Machine-learning estimates, not calculations

Cu<sub>15</sub>Si<sub>4</sub>(100)/CdTe(100) by estimated r2SCAN+rVV10 (remark: this method failed a lab check: work of separation) → work of separation 1.1 J/m2
Cu<sub>3</sub>Sn(001)/Ti<sub>3</sub>AlC<sub>2</sub>(0001) by estimated r2SCAN+rVV10 → work of separation 3.5 J/m2
CoSn(10-10)/V<sub>2</sub>AlC(0001) by estimated r2SCAN+rVV10 → work of separation 4.2 J/m2
Th(100)/NaBr(100) by estimated r2SCAN+rVV10 (remark: this method failed a lab check: work of separation) → work of separation 0.3 J/m2
CoO(100)/BaBiO<sub>3</sub>(111) by estimated r2SCAN+rVV10 → work of separation 1.2 J/m2
Fd-3m LaRh2(111) on I4/m Ti5Se4(100) by estimated r2SCAN+rVV10 → work of separation 1.8 J/m2
Ge<sub>3</sub>N<sub>4</sub>(10-10)/BiOBr(001) by estimated r2SCAN+rVV10 → work of separation 0.4 J/m2
AlB<sub>2</sub>(10-11)/TaAs<sub>2</sub>(20-1) by estimated r2SCAN+rVV10 → work of separation 1.9 J/m2